Machine-learning estimates for known or invented materials (not first-principles results).

amorphous Ti91Nb9 oxide / ML-r2SCAN+rVV10 (remark: a learned potential made the glass) / Young modulus 119 GPa
zirconium aluminum hafnium oxynitride glass (Zr0.57Al0.26Hf0.17O1.68N0.126) / ML-r2SCAN+rVV10 (remark: a learned potential made the glass) / Young modulus 147 GPa
amorphous Hf50Ti31Si19 oxide / ML-r2SCAN+rVV10 (remark: a learned potential made the glass) / Young modulus 120 GPa
Hf0.39Zr0.33B0.28O1.86 glass / ML-r2SCAN+rVV10 (remark: a learned potential made the glass) / Young modulus 122 GPa
glassy Pd-Mo (20 at.% Mo, balance Pd) / ML-r²SCAN (remark: a learned potential made the glass; the modulus is about 15% above a fully relaxed glass's) / Young modulus 98 GPa
Se0.41Sb0.28Te0.19Hf0.12 glass / ML-r2SCAN+rVV10 (remark: a learned potential made the glass) / Young modulus 24.3 GPa
amorphous Ga40Ti33Se27 oxide / ML-r2SCAN+rVV10 (remark: a learned potential made the glass) / Young modulus 74 GPa
Hf0.79Y0.21O1.9 glass / ML-r2SCAN+rVV10 (remark: a learned potential made the glass) / Young modulus 143 GPa
glassy Fe0.61B0.24Ti0.15 / ML-r²SCAN (remark: a learned potential made the glass; the modulus is about 15% above a fully relaxed glass's) / Young modulus 173 GPa
amorphous Fe70B10Mo20 / ML-r²SCAN (remark: a learned potential made the glass; the modulus is about 15% above a fully relaxed glass's) / Young modulus 157 GPa
amorphous Ga72La19Zr9 oxide / ML-r2SCAN+rVV10 (remark: a learned potential made the glass) / Young modulus 102 GPa
amorphous Ge16Te78Se6 / ML-r2SCAN+rVV10 (remark: a learned potential made the glass) / Young modulus 18.7 GPa